Surrogate-model predictions

1. bixbyite diindium trioxide, Fe_{i}–S_{O}: ML-HSE06 hybrid DFT E_bind for (S_{O}–Fe_{i})^{4+} formed from S_{O}^{2+} + Fe_{i}^{2+} (energy released on pairing) -0.82 eV
2. 4H-carborundum (space group P63mc), N_{i}–Cl_{Si}: ML-predicted HSE06 hybrid DFT E_bind for neutral pair from neutral constituents (energy released on pairing) 2.7 eV